Estimated by a model fitted to DFT

[surrogate r²SCAN+rVV10] P6/mmm LaCu₂(0001) on a R-3m Ti₅Al₂C₃(0001) substrate: interface separation energy = 3.8 J m⁻²
[surrogate r²SCAN+rVV10] Sb(0001) on top of Ta₃N₅(110) (remark: this method failed its lab check): work of interfacial separation per unit area = 0.5 J m⁻²